Estimates from a network trained on simulations for materials that may not exist (not first-principles results)

compound; functional; remark; ideal work of separation [J m-2]
P21/m HfS3(001) on Pm-3m LaPb3(110), fit 2; ML-r2SCAN+rVV10; this method failed a lab check; 1.02